# Properties predicted by machine learning for materials that may not exist (not first-principles results)

## Rb2RuBr2Cl4 in I4/mmm
ML-HSE results
predicted least direct gap: 1.69 eV

## Ba12Sb3Pd2Se6Cl10F3 in I4/mmm
ML-r2SCAN+rVV10 results
predicted least direct gap: 0.71 eV

## Cl2InGaSeS3 in P1
ML-HSE results
predicted least direct gap: 3.09 eV

## Tl2CrBr3F in Cmmm
ML-r2SCAN+U+rVV10 results
predicted least direct gap: 1.01 eV

## Zn2Si2SbP3 in C2
ML-r²SCAN results
predicted least direct gap: 1.18 eV

## LiBaLaWO6 in R3
ML-HSE results
predicted least direct gap: 4.67 eV

## terbium beryllium thallium selenide (Tb2BeTl2Se5) in P-1
ML-r2SCAN+rVV10 results
remark: 4f levels left out
predicted least direct gap: 2.00 eV

## barium zirconium iridium oxide (Ba4ZrIr2O12) in Pmm2
ML-r²SCAN results
predicted least direct gap: 0.77 eV

## cesium beryllium hydride (Cs3Be2H7) in I4/mmm
ML-HSE results
predicted least direct gap: 4.60 eV

## barium yttrium tantalum oxide (Ba2YTaO6) in P21/c
ML-HSE results
predicted least direct gap: 5.17 eV

## Y2SO6 in P2/c
ML-HSE results
predicted least direct gap: 7.00 eV

## RhGaSi2SbP3 in P1
ML-r2SCANh results
predicted least direct gap: 1.51 eV